Properties predicted by machine learning for known or invented materials.

Q: What does ML-r²SCAN give for orthorhombic AgCaMgZn2 (space group Imm2, no. 44)?
A: The reflectance (450 nm) is 67.8 %.

Task: estimate the ML-r2SCAN+rVV10 result for the tetragonal In2SiTe(110) surface (space group I-42d, no. 122).
Answer: tensile surface stress averaged over directions 0.45 N/m

Q: What does ML-r2SCAN+rVV10 shifted to the HSE06 gap give for hexagonal Ca5HN3 (space group P63/mcm, no. 193)?
A: The direct absorption at 589 nm is 0.2 per μm.

Task: estimate the ML-r²SCAN result for tetragonal Al2MoScTi2 (space group P4mm, no. 99).
Answer: formation energy with spin-orbit coupling -0.28 eV/atom

Task: estimate the ML-r²SCAN result for cubic Al4ScTa (space group F-43m, no. 216).
Answer: reflectance (650 nm) 57.4 %

Task: estimate the ML-r²SCAN result for monoclinic Ba3Ge3Pt (space group C2/m, no. 12).
Answer: Young's modulus 48.8 GPa

Task: estimate the ML-r²SCAN result for rhombohedral Ir4MnRhV8Y (space group R3, no. 146).
Answer: Young's modulus 227 GPa

Q: What does ML-HSE06 give for the orthorhombic O9Te2V2(100) surface (space group Fdd2, no. 43) (from the bulk band edges)?
A: The electron affinity is 5.16 eV.

Task: estimate the ML-r²SCAN result for skutterudite Os4Sb12Sr.
Answer: spin polarisation of current -9 %

Q: What does ML-r²SCAN give for orthorhombic AuTa4Ti4 (space group Fmmm, no. 69)?
A: The resistivity times mean free path is 12.8 ×10⁻¹⁶ Ω m².

Task: estimate the ML-r²SCAN result for CeGeF7 (space group P21) (at 300 K).
Answer: isochoric heat capacity 2.39 MJ/(m³ K)

Q: What does ML-r2SCAN+rVV10 with HSE06 band edges give for the AlSb(110)/Ga2AsP(112) [zincblende (110)] heterointerface, lattice match 3?
A: The conduction offset (film less substrate) is -0.09 eV.

Task: estimate the ML-r²SCAN result for monoclinic F2NaO2Os (space group P21/c, no. 14).
Answer: hole mass (along c) 2.21 m_e

Q: What does ML-HSE06 give for monoclinic Br3ISeTaTl (space group C2, no. 5)?
A: The predicted least direct gap with spin-orbit coupling is 2.12 eV.

Q: What does ML-r²SCAN give for tetragonal CaGe3HfO9 (space group I-4, no. 82)?
A: The Young's modulus is 138 GPa.

Task: estimate the ML-r²SCAN result for tetragonal Al8InPd4 (space group I4/mmm, no. 139).
Answer: least unscreened plasma energy over polarisations 4.38 eV

Q: What does ML-r2SCAN shifted to the HSE06 gap give for orthorhombic Ir3K2P2SnTe2 (space group I222, no. 23)?
A: The onset of direct absorption at 10 per μm is 1.49 eV.

Q: What does ML-r²SCAN give for orthorhombic Ag2CaY (space group Pmc21, no. 26)?
A: The wavelength (dip in reflectance) is 477 nm.

Task: estimate the ML-r²SCAN result for SrCa15Mg7Zn21Sn34 (space group P-4m2).
Answer: absorption of a small sphere in water (400 to 700 nm) 11.3 μm²/μm³

Task: estimate the ML-r²SCAN result for Y10Al3Bi3 (space group P-62m).
Answer: lowest plasmon 13.5 eV

Task: estimate the ML-r²SCAN result for TlBeVS3 (space group Pnma).
Answer: magnetisation 0.166 T

Task: estimate the ML-r2SCAN shifted to the HSE06 gap result for monoclinic AlCsRb2S3 (space group C2/m, no. 12).
Answer: direct absorption at 589 nm 0.0 per μm

Q: What does ML-r²SCAN give for monoclinic Ag5Ge2In2LiO10 (space group C2/m, no. 12)?
A: The volume is 13.0 Å³ per atom.

Task: estimate the ML-r²SCAN result for cubic Ni4ScY (space group F-43m, no. 216).
Answer: permittivity at 633 nm (ε2) 23.5

Task: estimate the ML-r2SCAN+rVV10 result for SnO (space group Pca21).
Answer: vibrational free energy (200 K) 27.9 meV/atom

Q: What does ML-r²SCAN give for monoclinic Pd2Si4Y3 (space group C2/m, no. 12)?
A: The unscreened plasma energy of free electrons is 3.27 eV.

Q: What does ML-r²SCAN give for monoclinic HgKO6RhY (space group P21, no. 4)?
A: The density is 6.22 g/cm³.

Task: estimate the ML-r²SCAN result for orthorhombic Ge3HoN2Sc19 (space group Pmm2, no. 25).
Answer: reflectance (450 nm) 44.3 %

Q: What does ML-r²SCAN give for trigonal AsNOTh2 (space group P3m1, no. 156)?
A: The net moment is 0.000 μB per atom.

Q: What does ML-r²SCAN give for hexagonal CCuF2O3Sr (space group P63/m, no. 176) (T/K = 300)?
A: The tunnelling percent of conductivity is 26.8.

Q: What does ML-r2SCAN and r2SCAN+rVV10 give for rhombohedral Ge3MnSc8Se16 (space group R3m, no. 160)?
A: The birefringence is 0.033.

Q: What does ML-r2SCAN+rVV10 shifted to the HSE06 gap give for cubic CeCs2S6Sc (space group Fm-3m, no. 225)?
A: The efficiency of an ideal solar cell 0.5 μm thick by direct absorption is 29.0 %.